Rough figures, taken from calculations and perturbed at random

Within approximate HSE06, the C monovacancy paired with P occupying one Si site at nearest-neighbour distance in 4H-SiC is found to have an energy of the +1/0 transition above the valence band top of 1.89 eV.
Within approximate HSE06, the V_O defect and Sc occupying one Hf site on neighbouring sites in monoclinic HfO2 (P21/c) is found to have a transition level above valence band (+2/+1) of -0.07 eV.
Within approximate HSE06, Mg substituting for Al as a nearest neighbour of one N atom in place of a host O atom in θ-Al2O3 is found to have a pair binding energy at total charge +2 of 1.39 eV.